Machine-learning estimates, not calculations

According to estimated HSE06, a vanadium interstitial defect complexed with a missing O atom in HfO2 (Pca2_1, #29) (remark: shallow levels aren't counted) has a transition level above valence band (+3/+2) of 3.38 eV.
At the estimated HSE06 level, C on La's site next to C on O's site in hexagonal La2O3 (P-3m1) (remark: shallow levels aren't counted) shows a transition level above valence band (+3/+1) of 3.17 eV.